ML-r2SCAN gives PbSi4Te4Se [R3m] a valence-band hole effective mass of 0.186 m_e.
ML-r2SCAN gives NiAs2 on AlN(10-10) a specific interfacial energy of 2.36 J/m².
ML-r2SCAN predicts that the N-terminated diamond(111)–Rh2Sb interface has a specific interfacial energy of 4.45 J/m².
ML-HSE06 predicts that Sr2Ga2O5 [Pbca] has a formation enthalpy of -2.45 eV/atom.
ML-r2SCAN predicts that Sc4NiCu3 [P4/mmm] has an estimated energy gap of 0.00 eV.
ML-r2SCAN gives amorphous Sr51Se49 oxynitride with 24% N (remark: a learned potential made the glass) a formation energy per atom of -2.00 eV/atom.
an ML model of the bands' velocities (r2SCAN, with PBEsol's spin-orbit correction) gives Ti10In3Bi3 [P-62m] an unscreened plasma frequency ω_p from the r²SCAN functional of 1.72 eV.
ML-r2SCAN predicts that the (105) facet of Ti4Ga2AlSi5 [I-4m2] has a surface energy per unit area of 1.75 J/m².
ML-r2SCAN gives amorphous (Ta2O5)0.62(Ga2O3)0.38 (remark: a learned potential made the glass) a total dielectric constant (electronic + ionic) of 14.2.
ML-r2SCAN with HSE06 band edges predicts that an iron-on-indium substitution in ordered AgIn0.5Al0.5O2 [P-3m1] (remark: further charges may be stable) has a trap level E_t − E_v (-/0) of 2.18 eV.
ML-r2SCAN+U gives Sr2CrF6 [P42/mnm] a valence-band hole effective mass of 20.1 m_e.
ML-r2SCAN+rVV10 gives amorphous (HfO2)0.65(SrO)0.3(TiO2)0.05 (remark: a learned potential made the glass) a gravimetric density of 7.55 g/cm³.